Properties predicted by machine learning (not simulated directly):

Calculations on the (111) facet of NbCa7Ge2N9 (P21/m) (from the bulk band edges) with ML-r2SCAN yield an E_vac − E_CBM of 0.86 eV.
Calculations on the (010) facet of AgGeSN2 (Pccm) (from the bulk band edges) with ML-r2SCAN yield an E_vac − E_CBM of 4.19 eV.
With ML-HSE06, we obtain for the (011) facet of MnSO3 (manganese(II) sulfite) (P21/c) (from the bulk band edges) an E_vac − E_CBM of 1.44 eV.
Calculations on the (201) surface of MnHgI4 (Cc) (from the bulk band edges) with ML-r2SCAN+rVV10 yield an E_vac − E_CBM of 4.46 eV.
With ML-r2SCAN+rVV10, we obtain for the (011) facet of Fe2SrTe4 (Cccm) (from the bulk band edges) an E_vac − E_CBM of 4.87 eV.
Calculations on the (0001) facet of La3Ge6BiSe12 (R-3m) (from the bulk band edges) with ML-r2SCAN+rVV10 yield an E_vac − E_CBM of 4.55 eV.
Calculations on the (112) facet of Ag3SbS4 (I-42m) (from the bulk band edges) with ML-HSE06 yield an E_vac − E_CBM of 5.30 eV.
Calculations on the (120) facet of AgAlF7 (Pnma) (from the bulk band edges) with ML-HSE06 yield an E_vac − E_CBM of 8.02 eV.
Calculations on the (111) facet of Ba2SiGe2O8 (Pbcm) (from the bulk band edges) with ML-HSE06 yield an E_vac − E_CBM of 0.22 eV.
With ML-r2SCAN, we obtain for the (010) facet of BaNaBO3 (P21/c) (from the bulk band edges) an E_vac − E_CBM of 0.11 eV.
Calculations on the (0001) facet of MgNS (R-3m) (from the bulk band edges) with ML-HSE06 yield an E_vac − E_CBM of 3.45 eV.
With ML-HSE06, we obtain for the (001) facet of MgY2O4 (C2/m) (from the bulk band edges) an E_vac − E_CBM of 1.63 eV.
With ML-r2SCAN, we obtain for the (102) surface of BeZnSn2As4 (I-42m) (from the bulk band edges) an E_vac − E_CBM of 4.48 eV.
Calculations on the (110) surface of AlCoTe (F-43m) (from the bulk band edges) with ML-HSE06 yield an E_vac − E_CBM of 3.56 eV.
With ML-r2SCAN, we obtain for the (103) facet of CdP2 (cadmium diphosphide) (P43212) (from the bulk band edges) an E_vac − E_CBM of 3.56 eV.
Calculations on the (131) facet of CuRa2O3 (C2/m) (from the bulk band edges) with ML-r2SCAN+U yield an E_vac − E_CBM of 1.91 eV.
With ML-r2SCAN+rVV10, we obtain for the (0001) facet of Mo2Se3O (P-6m2) (from the bulk band edges) an E_vac − E_CBM of 4.77 eV.
With ML-HSE06, we obtain for the (001) surface of W(VO)2(AsO4)2 (P21/c) (from the bulk band edges) an E_vac − E_CBM of 4.08 eV.
Calculations on the (001) surface of CaCuAs4O12 (C2/c) (from the bulk band edges) with ML-r2SCAN yield an E_vac − E_CBM of 6.27 eV.
With ML-r2SCAN, we obtain for the (110) facet of AuPdLiF6 (P42nm) (from the bulk band edges) an E_vac − E_CBM of 7.03 eV.
With ML-r2SCAN, we obtain for the (100) surface of BaCaCuO3 (C2/m) (from the bulk band edges) an E_vac − E_CBM of 1.30 eV.
Calculations on the (101) facet of ThY2O5 (Cmcm) (from the bulk band edges) with ML-r2SCAN yield an E_vac − E_CBM of 1.34 eV.
Calculations on the (110) facet of Lu2GeO5 (C2/c) (from the bulk band edges) with ML-HSE06 yield an E_vac − E_CBM of 2.61 eV.
With ML-HSE06, we obtain for the (001) facet of K2PdCl4 (potassium palladium(II) chloride) (P21/c) (from the bulk band edges) an E_vac − E_CBM of 2.89 eV.